Estimated by a model fitted to DFT

[ML-estimated r²SCAN+rVV10] cubic Co2MnSi(110)/cubic ScPtSb(110) interface (remark: this method failed a lab check: work of separation): ideal work of separation = 2.7 J/m^2
[ML-estimated r²SCAN+rVV10] orthorhombic Nb2C(201)/P-Ti3AlC(100) interface: ideal work of separation = 4.54 J/m^2
[ML-estimated r²SCAN+rVV10] face-centered cubic Al(100)/rhombohedral KNdS2(0001) interface (remark: this method failed a lab check: work of separation): ideal work of separation = 0.27 J/m^2
[ML-estimated r²SCAN+rVV10] body-centered cubic Ra(100)/tetragonal FePt(100) interface: ideal work of separation = 2.57 J/m^2